Estimated by a model fitted to DFT

According to estimated r2SCAN+rVV10, Ba(110) on TiSi2(010) (C54 structure) (remark: this method has passed no lab check, and failed one on pairs that react) has a work of separation (WoS) of 1.99 J/m².
At the estimated r2SCAN+rVV10 level, the TaN(001) (rock salt structure)–Pb(111) interface (remark: this method has passed no lab check, and failed one on pairs that react) shows a work of separation (WoS) of 1.17 J/m².
At the estimated r2SCAN+rVV10 level, Sc(0001) on SiO2(100) (rutile structure) (remark: this method failed a lab check: a work of adhesion's change between two substrates) shows a work of separation (WoS) of 2.06 J/m².
According to estimated r2SCAN+rVV10, A-type Nd2O3(01-11) with a tetragonal MnIr(110) overlayer (remark: this method failed a lab check: work of separation) has a work of interfacial separation of 1.84 J/m².
At the estimated r2SCAN+rVV10 level, orthorhombic Ag2BaSnSe4(001) with a rock-salt CdO(100) overlayer shows a work of interfacial separation of 0.46 J/m².
According to estimated r2SCAN+rVV10, trigonal MgBr2(0001) with an orthorhombic Ca3SiO(110) overlayer has a work of interfacial separation of 0.28 J/m².
At the estimated r2SCAN+rVV10 level, Fm-3m Li2O(111) on Pna21 BiInO3(010) shows a work of interfacial separation of 0.68 J/m².
According to estimated r2SCAN+rVV10, tetragonal BaTiO3(110) with a rhombohedral RhF3(10-14) overlayer has a work of interfacial separation of 2.33 J/m².